{"compound": "MgPt3", "space_group": "Pm-3m", "method": "ML-r²SCAN+rVV10", "elastic constant C11 [GPa]": 277}
{"compound": "PaRhGe2", "space_group": "Immm", "method": "ML-r2SCAN meta-GGA", "elastic constant C11 [GPa]": 220}
{"compound": "CePdGe3", "space_group": "Cmmm", "method": "ML-r2SCAN meta-GGA", "elastic constant C11 [GPa]": 162}
{"compound": "MnRh5Pt6", "space_group": "Immm", "method": "ML-r2SCAN meta-GGA", "elastic constant C11 [GPa]": 378}
{"compound": "Y8AgIn2", "space_group": "P4/mmm", "method": "ML-r2SCAN meta-GGA", "elastic constant C11 [GPa]": 79}
{"compound": "YHfPt2P2", "space_group": "P6_3/mmc", "method": "ML-r2SCAN meta-GGA", "elastic constant C11 [GPa]": 292}
{"compound": "CuMg", "space_group": "C2/m", "method": "ML-r2SCAN meta-GGA", "elastic constant C11 [GPa]": 123}
{"compound": "Ca4MnSc3O12", "space_group": "Im-3m", "method": "ML-r²SCAN+U", "elastic constant C11 [GPa]": 294}
{"compound": "Cs2AuH2", "space_group": "I4/mmm", "method": "ML-r2SCAN meta-GGA", "elastic constant C11 [GPa]": 18}
{"compound": "HfZr3O", "space_group": "Pm-3m", "method": "ML-r²SCAN+rVV10", "elastic constant C11 [GPa]": 218}
{"compound": "SrW2", "space_group": "P6_3/mmc", "method": "ML-r2SCAN meta-GGA", "elastic constant C11 [GPa]": 174}
{"compound": "Mg2Cu4Al5", "space_group": "Fmmm", "method": "ML-r2SCAN meta-GGA", "elastic constant C11 [GPa]": 155}
{"compound": "RaCrS2", "space_group": "P4/nmm", "method": "ML-r2SCAN meta-GGA", "elastic constant C11 [GPa]": 88}
{"compound": "RbMnCu9O14", "space_group": "C2/m", "method": "ML-r2SCAN meta-GGA", "elastic constant C11 [GPa]": 186}
{"compound": "Mg2Mn6Au", "space_group": "P-1", "method": "ML-r2SCAN meta-GGA", "elastic constant C11 [GPa]": 124}
{"compound": "brownmillerite Sr2MnGaO5", "method": "ML-r²SCAN+U", "elastic constant C11 [GPa]": 197}